compound; space group; functional; enthalpy of formation [eV per atom]
W10Sr10Se; Immm, no. 71; ML-r2SCAN; 0.00
YTlSeS; P63mc, no. 186; ML-r2SCAN+rVV10; -1.67